Estimated by a model fitted to DFT

crystal & method & remark & ideal work of separation [J m-2] \\
\hline
cuprous chromite (1-102) on top of PZT 50/50 (110) [perovskite (100)] & ML-estimated r²SCAN+rVV10 & - & 1.73 \\
molybdenum monoboride (110) covered by cobalt (0001) & ML-estimated r²SCAN+rVV10 & this method has passed no lab check, and failed one on pairs that react & 4.13 \\
copper germanide (100) on top of NbPd3 (101) & ML-estimated r²SCAN+rVV10 & - & 3.42 \\
thorium (111) on top of ScPd3 (111) & ML-estimated r²SCAN+rVV10 & - & 3.22 \\
Cmcm NiB(010) on R3m CsGeI3(11-20) & ML-estimated r²SCAN+rVV10 & this method failed a lab check: work of separation & 0.49 \\
gold (100) on top of SrAg5 (10-10) & ML-estimated r²SCAN+rVV10 & - & 2.44 \\
rubidium sulfide (110) on top of MgSe2 (110) & ML-estimated r²SCAN+rVV10 & - & 0.66 \\
orthorhombic bismuth vanadate (010) on top of zinc hexafluorostannate (01-12) & ML-estimated r²SCAN+rVV10 & - & 0.76 \\
Ag3Sn (001) on top of copper diselenide (101) & ML-estimated r²SCAN+rVV10 & - & 0.89 \\
Cmcm YSi(111) on Fm-3m Co2MnSi(111) & ML-estimated r²SCAN+rVV10 & - & 3.53 \\
F-43m VFeSb(100) on P4/nmm LaOF(100) & ML-estimated r²SCAN+rVV10 & - & 1.33 \\
ditungsten boride (001) on top of iridium (100) & ML-estimated r²SCAN+rVV10 & - & 7.55 \\
Fm-3m Au(100) on R3m KBrO3(11-20) & ML-estimated r²SCAN+rVV10 & this method failed a lab check: work of separation & 0.54 \\
sodium iodide (110) on top of indium arsenide (110) & ML-estimated r²SCAN+rVV10 & - & 0.55 \\
hafnium ditelluride (0001) on top of calcium oxide (100) & ML-estimated r²SCAN+rVV10 & this method failed a lab check: work of separation & 0.39 \\
copper disulfide (110) on top of palladium diarsenide (110) & ML-estimated r²SCAN+rVV10 & - & 1.73 \\